Surrogate-model predictions

interface between Ag (111) and WO3 (001) by ML-estimated r²SCAN+rVV10 (remark: this method failed a lab check: a work of adhesion's change between two substrates) → work of separation 0.66 J/m²
P63/mcm Zr5Al3C(10-10) on P63/mmc Ta2GaC(0001) by ML-estimated r²SCAN+rVV10 → work of separation 4.34 J/m²
interface between AgMg (110) and C-terminated Ti3AlC (001) by ML-estimated r²SCAN+rVV10 (remark: this method has passed no lab check, and failed one on pairs that react) → work of separation 2.02 J/m²
V3Ge (100) [Pm-3n] on AlF3 (10-14) [R-3c] by ML-estimated r²SCAN+rVV10 (remark: this method failed a lab check: work of separation) → work of separation 0.97 J/m²